# Surrogate-model predictions for real and hypothetical materials (not simulated directly)

monoclinic Pt11InAg (space group C2/m, monoclinic) by ML-r2SCAN meta-GGA → permittivity at 633 nm (ε2) 22.4
rhombohedral Ru6Ag3Al28Y11 (space group R-3m, rhombohedral) by ML-r2SCAN meta-GGA → permittivity at 633 nm (ε2) 20.6
hexagonal IrCoSc (space group P6_3/mmc, hexagonal) by ML-r2SCAN meta-GGA → permittivity at 633 nm (ε2) 29.4
Y2Ta6Mn3V12In (space group C2/m) by ML-r2SCAN meta-GGA → permittivity at 633 nm (ε2) 26.5